Surrogate-model predictions

ML-predicted HSE06 gives one P atom in place of a host S atom with one As atom in place of a host Mo atom as its nearest neighbour in 2H-MoS2 [P63/mmc] a binding energy (positive if they attract) (As_Mo(0) + P_S(-1) → As_Mo–P_S(-1)) of 0.42 eV.
ML-HSE06 predicts that a complex of Ge on the Al site and Mn substituting for Al in α-Al2O3 [R-3c] (remark: shallow levels aren't counted) has a +2/+1 charge-state transition energy above the VBM of 1.76 eV.
ML-estimated HSE06 predicts that arsenic at a gallium site next to an indium atom occupying a gallium site in zinc-blende GaAs has a complex binding energy with E_F at the valence band's top of 0.01 eV.
ML-estimated HSE06 gives an extra, interstitial silicon atom beside a sodium interstitial in α-quartz SiO2 [P3221] (remark: shallow levels aren't counted) a 0/-1 level relative to the VBM of 7.06 eV.
ML-HSE06 gives the 1NN complex of an extra F atom between lattice sites with the N-on-O substitution in rock-salt MgO (remark: shallow levels aren't counted) a ε(-1/-2) − E_V of 3.18 eV.
surrogate HSE06 predicts that La on Hf's site next to interstitial Fe in monoclinic HfO2 has a binding energy with pair and constituents neutral of 3.42 eV.
ML-predicted HSE06 gives a nearest-neighbor pair of an O interstitial and Ge in place of one C atom in 4H-SiC [P63mc] (remark: shallow levels aren't counted) a +2/+1 transition level relative to the CBM (downward) of 2.38 eV.
ML-HSE06 gives a C_i interstitial beside Pd at a Si site in diamond cubic Si a binding energy (positive if they attract) (Fermi level at mid-gap) of 1.6 eV.
ML-r2SCAN gives As_i(+5) in tetragonal ZrO2 an activation energy for migration of 2.67 eV.
surrogate HSE06 predicts that silicon on the oxygen site next to a copper atom at an interstitial site in hexagonal La2O3 [P-3m1] (remark: shallow levels aren't counted) has a E(+1/0) − E_VBM of 3.19 eV.
ML-estimated HSE06 gives the Ga_W-Mg_W pair in bulk 2H-WS2 a binding energy of the pair in charge state -3 of -0.3 eV.
ML-estimated r2SCAN gives tin migration by the interstitial mechanism in Sc2O3 [Ia-3] (bixbyite, charge +2) a migration barrier of 1.67 eV.